Surrogate-model predictions

B2 PrCd(100) on NaCl-type PaN(100) | estimated r²SCAN+rVV10 | interface separation energy: 1.84 J m-2
cubic RuAl(100) on orthorhombic KAs(001) | estimated r²SCAN+rVV10 (remark: this method failed a lab check: work of separation) | interface separation energy: 1.88 J m-2
cubic RbF(100) on monoclinic ZnAs2(100) | estimated r²SCAN+rVV10 | interface separation energy: 0.41 J m-2
rhombohedral NaHF2(11-20) on bixbyite Tm2O3(110) | estimated r²SCAN+rVV10 | interface separation energy: 1.28 J m-2
P6/mmm BaAg5(11-21) on P4/ncc Sr3SiO5(110) | estimated r²SCAN+rVV10 (remark: this method failed a lab check: work of separation) | interface separation energy: 1.25 J m-2
trigonal AgScSe2(10-12) on ε-ZnO2H2(001) | estimated r²SCAN+rVV10 | interface separation energy: 1.12 J m-2
CaF2-type NiSi2(110) on cubic ZrB12(100) | estimated r²SCAN+rVV10 | interface separation energy: 2.46 J m-2
cubic Nb3Al2C(100) on hexagonal TiSe(10-10) | estimated r²SCAN+rVV10 | interface separation energy: 2.45 J m-2
orthorhombic Sr3P4(010) on B1 LiF(100) | estimated r²SCAN+rVV10 | interface separation energy: 0.38 J m-2
tetragonal PtS(110) on rhombohedral CuGaO2(01-12) | estimated r²SCAN+rVV10 | interface separation energy: 0.75 J m-2
cubic SiC2N4(111) on trigonal SrMg2Sb2(0001) | estimated r²SCAN+rVV10 | interface separation energy: 1.08 J m-2
orthorhombic Mo2C(101) on trigonal SrZn2P2(0001) | estimated r²SCAN+rVV10 (remark: this method failed a lab check: work of separation) | interface separation energy: 2.45 J m-2
WSi2(101) with a Mg(0001) overlayer | estimated r²SCAN+rVV10 (remark: this method has passed no lab check, and failed one on pairs that react) | work of interfacial separation per unit area: 2.09 J m-2
cubic Cu3NbSe4(100) on PbFCl-type LaSF(101) | estimated r²SCAN+rVV10 | interface separation energy: 0.93 J m-2
monoclinic CoGe(001) on cubic Ge(111) | estimated r²SCAN+rVV10 (remark: this method failed a lab check: work of separation) | interface separation energy: 2.82 J m-2
orthorhombic Ru5Si3(110) on CuAu-type NbIr(110) | estimated r²SCAN+rVV10 | interface separation energy: 5.74 J m-2